1. Cs3CoO3 (Cmcm), (023) surface: ML-r2SCAN+U+rVV10 ionization potential (IP) 2.29 eV
2. Li2Al2W3TeO16 (P1, no. 1), (322)-oriented surface: ML-r²SCAN ionization potential (IP) 7.55 eV
3. K2Ba3Te2F4 (I4/mmm, no. 139), (105)-oriented surface: ML-r²SCAN ionization potential (IP) 3.37 eV
4. Y3MnAlS7 (P63, no. 173), (10-10)-oriented surface: ML-r²SCAN ionization potential (IP) 5.31 eV
5. ScFO3 (R-3c, no. 167), (10-14)-oriented surface: ML-r²SCAN ionization potential (IP) 7.17 eV
6. Rb4SrCdTe4 (I222, no. 23), (010)-oriented surface: ML-r2SCAN+rVV10 ionization potential (IP) 3.90 eV
7. La2Mg2MnSiO9 (P3121, no. 152), (0001)-oriented surface: ML-r²SCAN ionization potential (IP) 5.41 eV
8. Zn2SeSO8 (P3m1), (01-11) surface: ML-r²SCAN ionization potential (IP) 7.83 eV
9. Cu2Sr3O5 (C2/m, no. 12), (101)-oriented surface: ML-r2SCAN+U ionization potential (IP) 3.96 eV
10. ScBO3 (scandium orthoborate) (Cmcm, no. 63), (151)-oriented surface: ML-r²SCAN ionization potential (IP) 6.80 eV
11. Sr(ClO3)2 (Fdd2), (100) surface: ML-r²SCAN ionization potential (IP) 7.59 eV
12. Fr4Rb2Ge2O7 (P21/c, no. 14), (101)-oriented surface: ML-r²SCAN ionization potential (IP) 3.14 eV